Crystal; Symmetry; Functional; Result
HfTe2–1L WSSe (S side down) interface; -; ML-r2SCAN+rVV10; unrelaxed work of adhesion 0.26 J/m^2
tetragonal Ti2V2O5; P4/mmm; ML-r2SCAN+U; bare plasma frequency ω_pl 1.56 eV